These calculated values have been blurred a little, so none is exact

We ran approximate HSE06 hybrid DFT on a Mg–Sr defect pair (MgHf–SrHf) in orthorhombic HfO₂ (#29) (remark: the host may rearrange around Mg_Hf–Sr_Hf(0); the host may rearrange around Mg_Hf–Sr_Hf(-2)) and found that its transition level above valence band (0/-2) is 1.81 eV.
When substitutional Al on the Hf site (AlHf) in monoclinic HfZrO₄ (#7) (compositionally ordered alloy) is calculated with approximate HSE06 hybrid DFT (remark: the host may rearrange around Al_Hf(+1)), the transition level above valence band (+1/0) is 0.24 eV.
When As on N's site next to Ca on Ga's site in wurtzite GaN (P63mc) is calculated with approximate HSE06 hybrid DFT (remark: As_N–Ca_Ga(+4) can rearrange into a lower defect; As_N–Ca_Ga(+4) may not be converged; As_N–Ca_Ga can rearrange into a lower defect; the host may rearrange around As_N–Ca_Ga(+4)), the transition level above valence band (+4/+3) is 0.25 eV.
When a Hf–La defect pair (HfAl–LaAl) in α-Al₂O₃ is calculated with approximate HSE06 hybrid DFT, the transition level above valence band (+1/0) is 6.59 eV.
When a Sc–vacancy defect pair (ScSi–VC) in 4H-SiC (#186) is calculated with approximate HSE06 hybrid DFT, the transition level above valence band (+1/0) is 1.24 eV.